1. Ni(111)/matlockite-structured LaOBr(001) stack: ML-r2SCAN+rVV10 (remark: this method failed a lab check) work of separation 0.5 J/m²
2. Co3 Fe2 S5 in Pc: ML-r2SCAN+U bulk modulus 46 GPa
3. Ga2 Mg1 S4 in Fd$\bar{3}$m: ML-DFT (r2SCAN) shear modulus 32 GPa
4. Cu1 Ga3 Se2 Sr2 Te5 in P$\bar{1}$: ML-r2SCANh static permittivity 13
5. monoclinic Te$_{2}$O$_{5}$(001) grown on hexagonal CaTa$_{4}$O$_{11}$(10$\bar{1}$2): ML-r2SCAN+rVV10 with HSE06 band edges valence offset (film less substrate) -0.3 eV
6. Ba2CuSiI in Cm: ML-r2SCAN+rVV10 shear modulus 16 GPa
7. V$_{5}$Si$_{3}$ deposited on InAs(110): ML-DFT (r2SCAN) interface energy 1.5 J/m²
8. Zn3As2O8 in Cmce, (021) surface, from the bulk band edges: ML-hybrid DFT (HSE06) ionization energy 8.8 eV
9. Ni1 O6 P2 (0 1 0) surface in P$\bar{1}$: ML-RPBE adsorption energy of Cl by RPBE 1.1 eV
10. In0.875Ga0.125As0.875P0.125/MgSe0.8125Te0.1875 on AlAs0.1875Sb0.8125(110): ML-HSE06+SOC (remark: this method failed a lab check) electron barrier from the first layer into the second 1.3 eV
11. tetragonal TiAlN$_{2}$(001) [rock salt (100)]/rhombohedral AgScO$_{2}$(01$\bar{1}$2) interface: ML-r2SCAN+rVV10 with HSE06 band edges (remark: this method failed a lab check) electron barrier 0.7 eV
12. I4 In1 Y1 in C2/m: ML-r2SCAN+rVV10 mean electron mass 0.8 m_e
13. R-3 NiTiO3(0001) on I-42d CuAlTe2(001): ML-r2SCAN+rVV10 (remark: this method failed a lab check) work of separation 0.5 J/m²
14. O1 Se11 Si1 V2 in P1, H in an interstitial position: ML-DD-RSH-CAM (remark: further charges may be stable) transition level above valence band (+1/0) 0.7 eV
15. Tl2Cu2MgI3Br3 in P21/m, (101) surface: ML-r2SCAN+rVV10 ionization energy 5.1 eV
16. Ti3Al4C6 in R-3m: ML-DFT (r2SCAN) plasma frequency 2.9 eV
17. Ag(001)/orthorhombic perovskite-structured YAlO$_{3}$(001) stack: ML-r2SCAN+rVV10 with HSE06 band edges electron barrier 3.5 eV
18. Ca1 Ge3 Pt1 Y1 in C2/m: ML-DFT (r2SCAN) bulk modulus 87 GPa
19. Al1 Hf1 Pt2 (1 1 2) surface in I4/mmm: ML-DFT (r2SCAN) adsorption energy of F by r2SCAN -2.0 eV
20. amorphous Ag37Te63: ML-DFT (r2SCAN) (remark: a learned potential made the glass) static dielectric constant 32
21. a-Hf$_{0.87}$Ba$_{0.13}$O$_{0.92}$N$_{0.64}$: ML-r2SCAN+rVV10 (remark: a learned potential made the glass) density 9.1 g/cm³
22. Co5 Ir1 Pd3 Zn24 in R3m: ML-DFT (PBEsol) bulk modulus 138 GPa
23. amorphous SiO$_{2}$/HfO$_{2}$ interface modified by an oxide layer of 75 at.% B and 25 at.% Li on a cation basis: ML-DFT (r2SCAN) (remark: a learned potential made the glass; this method failed a lab check; the HfO2 is largely crystalline) threshold shift -0.58 V
24. As1 Bi2 Eu1 O6 in P1: ML-PBEsol+U (remark: without LO-TO splitting) top optical phonon 699 cm-1